Neural-network predictions for known or invented materials (not calculations)

compound & space group & method & formation energy per atom [eV/atom] \\
\hline
tetragonal PaI$_4$Cl & I4/m, #87 & ML-r²SCAN+rVV10 & -1.25 \\
monoclinic Ga$_4$Ni$_3$Bi$_2$Se$_2$O$_2$ & C2/m, #12 & ML-r²SCAN+rVV10 & -0.67 \\
orthorhombic K$_2$BaCaPu$_2$Se$_6$ & Cmcm, #63 & ML-r²SCAN+rVV10 & -1.99 \\
rhombohedral La$_2$Fe$_3$Ni$_6$Ir$_3$Pd$_6$ & R3, #146 & ML-r²SCAN & -0.23 \\
orthorhombic Zr$_2$GaSi$_2$Sb & Cmcm, #63 & ML-r²SCAN & -0.64 \\
K8BaCaW4ReO20(AsO4) & R3 & ML-HSE06 & -2.17 \\
PtCu2Au & Cmmm & ML-r²SCAN & -0.11 \\
HLa2O2(AsO4) & P21/c & ML-r²SCAN & -2.63 \\